Estimates for ideal, clean interfaces

When Ta(110) on B-ended YB2(0001) (aluminium diboride structure) is calculated with estimated r2SCAN+rVV10 (remark: this method has passed no lab check, and failed one on pairs that react), the interfacial cleavage energy is 6.9 J m⁻².
We ran estimated r2SCAN+rVV10 on Ag(100) [Fm-3m] with an YbIn(100) [Pm-3m] overlayer and found that its work of separation (WoS) is 2.1 J m⁻².
When ThTe(110) [Pm-3m] with a SrSn(111) [Cmcm] overlayer is calculated with estimated r2SCAN+rVV10, the work of separation (WoS) is 1.5 J m⁻².
We ran estimated r2SCAN+rVV10 on Nb<sub>4</sub>N<sub>5</sub>(100) [I4/m] with a Mg(0001) [P6<sub>3</sub>/mmc] overlayer and found that its work of separation (WoS) is 2.1 J m⁻².
We ran estimated r2SCAN+rVV10 on Pm-3m MgAu(110) on Cmmm Nb5B6(010) and found that its work of separation (WoS) is 3 J m⁻².
We ran estimated r2SCAN+rVV10 on BaZnOS(110) [Cmcm] with a Cu<sub>2</sub>CdSiTe<sub>4</sub>(110) [I-42m] overlayer and found that its work of separation (WoS) is 0.7 J m⁻².
We ran estimated r2SCAN+rVV10 on NdPt<sub>2</sub>(110) [Fd-3m] with a NdCd(100) [Pm-3m] overlayer and found that its work of separation (WoS) is 3.2 J m⁻².
When Ti(0001) [P6<sub>3</sub>/mmc] with a PaAs<sub>2</sub>(001) [P4/nmm] overlayer is calculated with estimated r2SCAN+rVV10, the work of separation (WoS) is 3.1 J m⁻².
We ran estimated r2SCAN+rVV10 on PtTe(0001) [R-3m] with a VH<sub>2</sub>(111) [Fm-3m] overlayer and found that its work of separation (WoS) is 0.9 J m⁻².
We ran estimated r2SCAN+rVV10 on Li(100) [Im-3m] with a TbZn(110) [Pm-3m] overlayer and found that its work of separation (WoS) is 1.5 J m⁻².
We ran estimated r2SCAN+rVV10 on LaOCl(001) [P4/nmm] with a BiOF(001) [P4/nmm] overlayer and found that its work of separation (WoS) is 0.3 J m⁻².
We ran estimated r2SCAN+rVV10 on the MoSi<sub>2</sub>(101)/Ag(001) interface (remark: this method has passed no lab check, and failed one on pairs that react) and found that its interfacial cleavage energy is 2.4 J m⁻².
When Na(110) [Im-3m] with a ZrRh<sub>3</sub>(111) [Pm-3m] overlayer is calculated with estimated r2SCAN+rVV10, the work of separation (WoS) is 1.5 J m⁻².
When KI(110) [Fm-3m] with a PbTiO<sub>3</sub>(100) [P4mm] overlayer is calculated with estimated r2SCAN+rVV10, the work of separation (WoS) is 0.6 J m⁻².
We ran estimated r2SCAN+rVV10 on I4/mmm In(110) on P4/nmm NdOCl(001) (remark: this method failed a lab check: work of separation) and found that its work of separation (WoS) is 0.2 J m⁻².
We ran estimated r2SCAN+rVV10 on P4/mbm Ta3B2(100) on Fm-3m Fe3Si(111) and found that its work of separation (WoS) is 5.4 J m⁻².